Estimates for ideal, clean interfaces

Task: estimate the ML-predicted r²SCAN+rVV10 result for P4/nmm lead chlorofluoride (001) with a Pm-3m LaCd(110) overlayer (remark: this method failed a lab check: work of separation).
Answer: work of separation 1.1 J/m²